A fitted model's guesses for possibly hypothetical materials (not simulated directly)

crystal; symmetry; theory; electronic polarizability [Å³ per formula unit]
CdZnO2; R-3m, rhombohedral; ML-DFT-HSE06; 6.07
SrAlF5; P21/c; ML-DFT-HSE06; 5.30
Li4Al3Ge3O12I sodalite; -; ML-DFT-r2SCAN; 28.4
Be4SeO7; Cmcm, orthorhombic; ML-DFT-HSE06; 9.8
Ca3Cu3Cr4O12; I4/mcm, tetragonal; ML-r2SCAN and HSE06; 33.0
Cd4Al6WO16; I-43m, cubic; ML-DFT-HSE06; 35.7
Rb2BaTb2Se4S; R-3m, rhombohedral; ML-r2SCAN and r2SCAN+rVV10; 39.6
SrLa2GaAgSe6; P-4m2; ML-DFT-HSE06; 45.3